{"compound": "monoclinic Mg2Ti2ZnAg16Se15", "space_group": "Cc, monoclinic", "method": "ML-r2SCAN and r2SCAN+rVV10", "optical dielectric constant": 8.6}
{"compound": "cubic Mg3CaS4", "space_group": "P-43m, cubic", "method": "ML-HSEsol", "optical dielectric constant": 3.61}
{"compound": "K2MgZn2Se4", "space_group": "C2/m", "method": "ML-r2SCAN", "optical dielectric constant": 4.95}
{"compound": "monoclinic TiVO4", "space_group": "P2/c, monoclinic", "method": "ML-r2SCAN+U and HSE06", "optical dielectric constant": 6.46}
{"compound": "triclinic Pu2BeCdHgS5", "space_group": "P1, triclinic", "method": "ML-HSE06", "optical dielectric constant": 7.19}
{"compound": "TlHg2Cl5", "space_group": "P21/m", "method": "ML-r2SCAN and r2SCAN+rVV10", "optical dielectric constant": 4.05}
{"compound": "monoclinic Mn2Al6Ag2Ge2PtO17", "space_group": "C2/c, monoclinic", "method": "ML-HSE06", "optical dielectric constant": 3.81}
{"compound": "triclinic Bi23Ge2SbO40", "space_group": "P1, triclinic", "method": "ML-HSE06", "optical dielectric constant": 5.12}